| Formula | Space group | Theory | Re ε$_r$ at 633 nm wavelength |
|---|---|---|---|
| W$_3$Ni$_2$In$_3$Al$_7$Mn$_2$ | C2/m, No. 12 | ML-r2SCAN | 5.7 |